{"formula": "GaS₃Sc", "sg": "P2₁/m, monoclinic", "xc": "ML-r2SCAN+rVV10", "Debye characteristic temperature from the first moment of the phonon spectrum [K]": 437}
{"formula": "GeO₁₆Ru₇", "sg": "Immm, orthorhombic", "xc": "ML-DFT-r2SCAN", "Debye characteristic temperature from the first moment of the phonon spectrum [K]": 784}
{"formula": "AsEuFRh", "sg": "Cmmm, orthorhombic", "xc": "ML-DFT-r2SCAN", "Debye characteristic temperature from the first moment of the phonon spectrum [K]": 317}
{"formula": "Mg2Ni3O8", "sg": "C2/m", "xc": "ML-r2SCAN+U", "Debye characteristic temperature from the first moment of the phonon spectrum [K]": 850}